Estimated by a model fitted to DFT

[ML-r²SCAN+rVV10] Fm-3m PbTe(110)/Pm-3m SrTiO3(110) interface: work of separation = 0.51 J/m²
[ML-r²SCAN+rVV10] R-3m NaLuS2(10-14)/F-43m BeTe(110) interface: work of separation = 0.47 J/m²
[ML-r²SCAN+rVV10] Fm-3m YH2(111)/F-43m AgI(110) interface (remark: this method failed a lab check: work of separation): work of separation = 0.96 J/m²
[ML-r²SCAN+rVV10] P6_3/mmc V2AlC(0001)/P4/mmm NbIr(110) interface: work of separation = 5.6 J/m²